Estimates, from a fitted model

Columns: ML-estimated linear expansion coefficient [ppm/K]; ML-estimated bulk modulus [GPa]; ML-estimated heat of formation [eV per atom]; ML-estimated mean atomic volume [Å³ per atom]; ML-estimated highest phonon frequency [cm^-1]
Cs$_2$SrO$_2$, 22 34 -1.94 25.4 333
Sm$_2$TiHfO$_7$, 9 180 -3.71 12.82 789
LiSc(GeO$_3$)$_2$ (C2/c), 7.6 100 -2.56 11.82 915
Pr2Au5Cl21 (P41212), 26 15 -0.98 28.3 386
AlN3Zr4, 9 200 -1.58 14.06 535
Ca$_3$O$_4$, 13 110 -2.89 13.71 622
P$_{0.9}$Pt$_{0.1}$, 9 74 -0.31 18.20 527
LuSiIO$_3$, 10 75 -3.02 17.43 1024
Na11Zn2As5, 29 27 -0.53 25.6 274
Si$_{0.73}$B$_{0.27}$, 6.4 130 0.04 14.08 690
Tb2Zr2O7, 9 170 -3.84 13.25 771
LiCa2ClO6 (P21/c), 26 74 -1.87 11.50 964
Si$_2$MoO$_6$, 6.8 100 -2.69 11.77 1074
Lu$_3$B$_3$Rh$_7$, 9 200 -0.84 14.04 545
ZnAuNO, 10 80 -0.30 14.36 960
Na$_{15}$Ge$_3$SbSe$_{12}$S$_4$, 26 24 -1.03 25.6 352